{"formula": "barium stannate (100) (Pm3̄m)/strontium orthovanadate (0001) (R3̄m) junction", "xc": "ML-r2SCAN+rVV10", "remark": "this method failed a lab check", "work of separation (WoS) [J/m2]": 1.3}
{"formula": "I4/mmm La2BiO2(101) on Pna21 BiInO3(100)", "xc": "ML-r2SCAN+rVV10", "remark": "this method failed a lab check", "work of separation (WoS) [J/m2]": 1.4}
{"formula": "nickel diantimonide (010) (Pnnm)/gallium nitride (112̄0) (P6₃mc) junction", "xc": "ML-r2SCAN+rVV10", "remark": "this method failed a lab check", "work of separation (WoS) [J/m2]": 1.0}
{"formula": "Fm-3m YP(100) on I4/mmm Sr4As2O(001)", "xc": "ML-r2SCAN+rVV10", "remark": "this method failed a lab check", "work of separation (WoS) [J/m2]": 0.8}
{"formula": "chromium (100) (Im3̄m)/Zr₃GeO₈ (001) (I4̄2m) junction", "xc": "ML-r2SCAN+rVV10", "remark": "this method failed a lab check", "work of separation (WoS) [J/m2]": 2.4}
{"formula": "tantalum diboride (101̄1) (P6/mmm)/germanium (110) (Fd3̄m) junction", "xc": "ML-r2SCAN+rVV10", "remark": "this method failed a lab check", "work of separation (WoS) [J/m2]": 1.8}
{"formula": "Cu₃Sn (100) (Pmmn)/beryllium carbide (111) (Fm3̄m) junction", "xc": "ML-r2SCAN+rVV10", "remark": "this method failed a lab check", "work of separation (WoS) [J/m2]": 0.9}
{"formula": "samarium oxysulfide (0001) (P3̄m1)/Ba₂ZnAs₂ (010) (Ibam) junction, fit 2", "xc": "ML-r2SCAN+rVV10", "remark": "this method failed a lab check", "work of separation (WoS) [J/m2]": 0.6}
{"formula": "tin (101) (I4₁/amd)/barium telluride (100) (Fm3̄m) junction", "xc": "ML-r2SCAN+rVV10", "remark": "this method failed a lab check", "work of separation (WoS) [J/m2]": 0.5}
{"formula": "calcium sulfate (001) (Cmcm)/LaRu₂ (111) (Fd3̄m) junction", "xc": "ML-r2SCAN+rVV10", "remark": "this method failed a lab check", "work of separation (WoS) [J/m2]": 1.1}
{"formula": "Fm-3m YSe(100) on Pnnm CrB4(101)", "xc": "ML-r2SCAN+rVV10", "remark": "this method failed a lab check", "work of separation (WoS) [J/m2]": 2.1}
{"formula": "Y₃Ge₄ (001) (Cmcm)/Ba₂BiSbO₆ (101̄4) (R3̄) junction", "xc": "ML-r2SCAN+rVV10", "remark": "this method failed a lab check", "work of separation (WoS) [J/m2]": 2.0}